crystal, theory, remark, hole barrier from the first layer into the second [eV]
"β-(Al0.625Ga0.375)2O3/β-Ga2O3 heterojunction, pseudomorphic on β-Al0.25In0.25Ga1.5O3(001)", an ML model of a dielectric-dependent hybrid + spin-orbit coupling, this method failed a lab check, -0.18
"Ba0.5Ca0.5HfO3/calcium titanate heterojunction, pseudomorphic on PbSnO3(001)", an ML model of a dielectric-dependent hybrid + spin-orbit coupling, this method failed a lab check, -0.69
"La0.5Y0.5ScO3/KNb0.25Sb0.75O3 heterojunction, pseudomorphic on Ba0.5Sr0.5Sn0.25Ge0.75O3(001)", an ML model of a dielectric-dependent hybrid + spin-orbit coupling, this method failed a lab check, 0.57
"β-(In0.125Ga0.875)2O3/β-(Al0.75Ga0.25)2O3 heterojunction, pseudomorphic on β-Al1.25Ga0.75O3(001)", an ML model of a dielectric-dependent hybrid + spin-orbit coupling, this method failed a lab check, 0.37
CaSnO3/La0.5Bi0.5InO3 on SrZrO3(001), an ML model of a dielectric-dependent hybrid + spin-orbit coupling, this method failed a lab check, -1.30
β-Al0.25Ga1.75O3/β-Ga2O3 on β-Al1.25Ga0.75O3(001), an ML model of a dielectric-dependent hybrid + spin-orbit coupling, this method failed a lab check, -0.01
"PbSn0.5Ti0.5O3/lead hafnate heterojunction, pseudomorphic on SrHfO3(001)", an ML model of a dielectric-dependent hybrid + spin-orbit coupling, this method failed a lab check, -0.07
"Sr0.5Ca0.5TiO3/calcium titanate heterojunction, pseudomorphic on NdGaO3(001)", an ML model of a dielectric-dependent hybrid + spin-orbit coupling, this method failed a lab check, 0.13
"Sr0.5Pb0.5SnO3/lanthanum scandate heterojunction, pseudomorphic on Sr0.5Pb0.5ZrO3(001)", an ML model of a dielectric-dependent hybrid + spin-orbit coupling, this method failed a lab check, 0.39
"K0.5Ag0.5NbO3/sodium antimonate heterojunction, pseudomorphic on LaAl0.5Ga0.5O3(001)", an ML model of a dielectric-dependent hybrid + spin-orbit coupling, this method failed a lab check, 1.63
"β-(Al0.25Ga0.75)2O3/β-Al1.25In0.25Ga0.5O3 heterojunction, pseudomorphic on β-Al1.25In0.5Ga0.25O3(010)", an ML model of a dielectric-dependent hybrid + spin-orbit coupling, this method failed a lab check, 0.24
"β-Al0.75In0.5Ga0.75O3/β-Al0.25In0.5Ga1.25O3 heterojunction, pseudomorphic on β-Al0.25Ga1.75O3(010)", an ML model of a dielectric-dependent hybrid + spin-orbit coupling, this method failed a lab check, -0.09